Estimates, from a fitted model

Columns: ML-estimated volume per atom V₀ [Å³]; ML-estimated bulk modulus K [GPa]; ML-estimated Young modulus [GPa]; ML-estimated Debye characteristic temperature [K]; ML-estimated temperature of fusion [K]
InNa3O12Sb2Si2 = 12.22 100 119 470 1535
Y2Zr3N6 = 13.34 180 286 560 2448
TlFe9H5OCl5 = 14.56 39 46.7 240 788
Ni3H16C6N14Cl6 = 11.30 23 33.8 340 588
SePt = 20.7 100 72 190 1503
H5AuC5SBrN = 13.47 12 14.6 180 540
Ag2AsHO4 [P3112] = 13.19 56 32.1 200 810
NiZnPF [P4/nmm] = 12.87 110 117 350 1153